Surrogate-model predictions

At the ML-estimated r2SCAN+rVV10 level, divanadium carbide (010) [Pbcn]/SrCaSi(100) [Pnma] (remark: this method failed a lab check: work of separation) shows a work of separation of 1.8 J m⁻². According to ML-estimated r2SCAN+rVV10, niobium(110) [Im-3m]/zinc selenide (111)A [F-43m] (remark: this method failed a lab check: work of separation) has a work of separation of 1.9 J m⁻². At the ML-estimated r2SCAN+rVV10 level, chromium aluminum carbide (0001) [P6_3/mmc]/radium(110) [Im-3m] shows a work of separation of 1.7 J m⁻². At the ML-estimated r2SCAN+rVV10 level, niobium nitride (10-11) [P-6m2]/zirconium monotelluride (10-11) [P-6m2] shows a work of separation of 3 J m⁻². At the ML-estimated r2SCAN+rVV10 level, TiRe(100) [Pm-3m]/boron(01-12) [R-3m] (remark: this method failed a lab check: work of separation) shows a work of separation of 5.4 J m⁻². According to ML-estimated r2SCAN+rVV10, P4/nmm HfSiS(001) on Fm-3m YP(100) has a work of separation of 0.5 J m⁻². At the ML-estimated r2SCAN+rVV10 level, calcium iodide (0001) [P-3m1]/cuprous oxide (111) [Pn-3m] shows a work of separation of 0.3 J m⁻². According to ML-estimated r2SCAN+rVV10, Al3Sc(111)/titanium nitride (001) (remark: this method has passed no lab check, and failed one on pairs that react) has a work of separation of 1.7 J m⁻². According to ML-estimated r2SCAN+rVV10, manganese arsenide (10-10) [P6_3/mmc]/ScRh3(111) [Pm-3m] has a work of separation of 2.8 J m⁻². At the ML-estimated r2SCAN+rVV10 level, sodium sulfide (111) [Fm-3m]/lanthanum bromide (10-10) [P6_3/m] shows a work of separation of 0.3 J m⁻². At the ML-estimated r2SCAN+rVV10 level, lithium selenide (111) [Fm-3m]/bismuth selenide (0001) [R-3m] shows a work of separation of 0.4 J m⁻². According to ML-estimated r2SCAN+rVV10, R-3m Bi(0001) on Cmce KO(110) (remark: this method failed a lab check: work of separation) has a work of separation of 0.4 J m⁻².